# Surrogate-model predictions for known or invented materials (not simulated directly)

ML-DFT-r2SCAN gives Ir2TaCa (P4/mmm) a lowest plasmon energy of 13.3 eV.
ML-DFT-r2SCAN predicts that Ca4OF6 (P42/nmc) (at 300 K) has a median speed of heat-carrying phonons of 3.31 km/s.
ML-DFT-r2SCAN gives TmRhHf (P63/mmc) a volume per atom of 20.6 Å3/atom.
ML-DFT-HSE06 predicts that Fe2LiKS4 (Pc) has an energy change from FM to the most stable non-FM ordering of -388 meV per magnetic atom.
ML-r2SCAN+rVV10 gives Ba2BiAs (P63/mmc) an ε″ (interband, 1.25 eV) of 2.90.
ML-DFT-r2SCAN gives Pu11O20 (P-1) a net magnetization of 1.230 T.
ML-r2SCAN+rVV10 predicts that CaCl2 (P63/m) has a phonon contribution to the Helmholtz free energy (T = 600 K) of -161 meV/atom.
ML-DFT-r2SCAN predicts that Ba2Hf2Al3Zn4 (R3) has an ε″ (interband, 0.5 eV) of 39.8.
ML-DFT-r2SCAN gives Y9Ru2Al3 (Pmmm) a Pugh's ductility index (B/G) of 1.87.
ML-DFT-r2SCAN predicts that RhSrLa2S6 (P2_1/c) has a resistivity × MFP along the best axis of 103 ×10⁻¹⁶ Ω m².
ML-r2SCAN+rVV10 predicts that sodium(110) on a zinc oxide (11−20) substrate has a metal–substrate distance of 1.79 Å.
ML-r2SCAN+rVV10 gives V2Ca3Se8 (R-3m) a m_e* (∥ ab) of 1.99 m0.